Estimates for ideal, clean interfaces

| crystal | method | remark | W_sep [J/m2] |
|---|---|---|---|
| P4/mmm CoPt(001) on I-42d CuGaSe2(110) | ML-predicted r2SCAN+rVV10 | this method failed a lab check: work of separation | 2.4 |